Calculated results with some random noise added

Crystal & Space group & Case & Functional & Remark & Result \\
\hline
alpha-quartz SiO2 & P3221 & interstitial fluorine adjacent to a carbon-on-oxygen substitution (F_i–C_O) & approximate hybrid DFT (HSE06) & C_O–F_i(-3) can rearrange into a lower defect; C_O–F_i(-3) may not be converged; C_O–F_i can rearrange into a lower defect & (−1/−3) transition level below the conduction band 1.42 eV \\
molybdenite (MoS2) & P63/mmc & rhenium-on-molybdenum substitution adjacent to an oxygen-on-sulfur substitution (ReMo–OS) & approximate hybrid DFT (HSE06) & at or just beyond a band edge in HSE06 & (0/−1) acceptor level below the conduction band 0.11 eV \\
magnesium oxide MgO & - & gallium-on-magnesium substitution adjacent to a boron-on-magnesium substitution (GaMg–BMg) & approximate hybrid DFT (HSE06) & - & (+2/0) transition level below the conduction band 1.12 eV \\
monoclinic ZrO2 & P21/c & Ge on Zr's site next to interstitial F & approximate hybrid DFT (HSE06) & Ge_Zr–F_i can rearrange into a lower defect & (0/−1) acceptor level below the conduction band 3.55 eV \\
gallium nitride GaN & - & interstitial fluorine adjacent to a beryllium-on-gallium substitution (F_i–Be_Ga) & approximate hybrid DFT (HSE06) & Be_Ga–F_i can rearrange into a lower defect & (−1/−2) double acceptor level below the conduction band 0.62 eV \\